1. Ca<sub>2</sub>SiO<sub>4</sub>(010)/WSe<sub>2</sub>(0001) interface: ML-r2SCAN+rVV10 (remark: this method failed a lab check) work of separation 0.4 J m⁻²
2. Pt(H<sub>2</sub>SO<sub>4</sub>)<sub>2</sub>(HSO<sub>4</sub>)<sub>2</sub> in P2<sub>1</sub>/c: ML-HSE06 high-frequency relative permittivity 2.5
3. amorphous Si82La18 oxynitride with 25% N: ML-r2SCAN+rVV10 (remark: a learned potential made the glass) elastic modulus (E) 98 GPa
4. K(110)/LiYF<sub>4</sub>(112) stack: ML-r2SCAN+rVV10 with HSE06 band edges φ<sub>Bn</sub> 1.9 eV
5. GaTe(20-1)/Rh<sub>4</sub>C<sub>3</sub>(110) [I-43d] interface: ML-r2SCAN+rVV10 (remark: this method failed a lab check) work of separation 1.3 J m⁻²
6. Cu(111)/SrBi<sub>2</sub>Ta<sub>2</sub>O<sub>9</sub>(100): ML-r2SCAN+rVV10 with HSE06 band edges (remark: this method failed a lab check) φ<sub>Bn</sub> 0.7 eV
7. amorphous silicon aluminum oxynitride (Al/(Si+Al) = 0.36, N/(N+O) = 0.2): ML-r²SCAN (remark: a learned potential made the glass) estimated band gap including tail states 3.8 eV
8. Na<sub>2</sub>ZrSe<sub>2</sub>S in C2/m: ML-HSE06 estimated band gap 2.2 eV